Surrogate-model predictions

| compound | space group | case | method | result |
|---|---|---|---|---|
| wurtzite BeO | P63mc | Ga on Be's site next to a vacancy of O | surrogate HSE06 | binding energy of the neutral pair 3.51 eV |
| silicon | - | interstitial F atom as a nearest neighbour of Fe at an interstitial site | ML-estimated HSE06 | binding energy for F_i(+1) + Fe_i(+1) → F_i–Fe_i(+2) -0.18 eV |